Machine-learning estimates:

At the ML-r2SCAN+rVV10 level, amorphous W51Sn49 oxide (remark: a learned potential made the glass) shows a density of 6.1 g/cm³.